Estimates, from a fitted model

Columns: ML-estimated c-axis length [ångströms]; ML-estimated compression modulus [GPa]; ML-estimated Young's modulus [GPa]
P4/nmm LaP2S is 9.2, 72, 94
I4/mmm Y0.4Pd0.6Rh2Si2 is 7.9, 190, 231
P42/mnm Cd2Te3 is 8.0, 31, 32.8
I4/mcm AsB2CoFe4 is 9.0, 180, 218
P6_3/m Na1.14Mg1.83Al3.94B0.8Si1.23O12 is 9.2, 120, 146
I4_1/a Al0.25Sn0.75Cu is 9.1, 90, 102
I4_1 Al6Ba9F2 is 14.0, 27, 36.5
P4/mmm IrLa2Te8 is 8.0, 53, 65
P63/mmc CaLiP is 7.5, 50, 98
P6_3/mmc HfV is 7.9, 110, 89
P6_3mc CaPdSn is 5.4, 71, 72
R-3m As2Cu4O is 16.4, 90, 63
P4/mmm H2Hg2O5RbY2 is 9.8, 54, 61
I4_1/a Ba3Mn2O12Si3 is 8.2, 90, 103
chalcopyrite-type BeP2Si is 9.8, 100, 175
P-3m1 Co6Gd7Sn23 is 7.4, 78, 99